Rough figures, taken from calculations and perturbed at random.

Based on approximate r²SCAN, the segregation energy (from the interior of GaAs) for Al0.25Ga0.75As on (001) GaAs with P substitution for As at the interface (areal density 1.56 × 10¹⁴ cm⁻²) is estimated at -0.04 eV.
The approximate HSE06 result for the segregation energy (from the interior of Ge) of substitutional Te on the Ge site at the GaAs/Ge(001) interface (areal density 1.55 × 10¹⁴ cm⁻²) is about -0.23 eV.
We report the approximate r²SCAN segregation energy (from the interior of GaN) for Bi in place of N at the interface of In0.25Ga0.75N on GaN(0001) (2.85×10¹⁴ per cm²) as about -0.7 eV.
The approximate r²SCAN functional places the segregation energy (from the interior of In0.25Ga0.75N) for In0.25Ga0.75N on (0001) GaN with O substitution for N at the interface (areal density 0.95 × 10¹⁴ cm⁻²) at about -0.1 eV.
In approximate HSE06, the segregation energy (from the interior of Al0.5Ga0.5As) associated with the Mg-for-Al or Mg-for-Ga substitution at the heterointerface of Al0.5Ga0.5As on (001)-oriented GaAs (areal density 1.56 × 10¹⁴ cm⁻²) is -0.1 eV.
Density functional theory with approximate r²SCAN puts the segregation energy (from the interior of GaN) for the Fe-for-Ga or Fe-for-In substitution at the heterointerface of In0.25Ga0.75N on (0001)-oriented GaN (areal density 2.85 × 10¹⁴ cm⁻²) (remark: a nearly equal site gives another shift) at about -0.07 eV.
The segregation energy (from the interior of In0.5Al0.5As) obtained with approximate r²SCAN for interstitial F at the In0.5Al0.5As/InP(001) interface (areal density 0.72 × 10¹⁴ cm⁻²) is 0.04 eV.
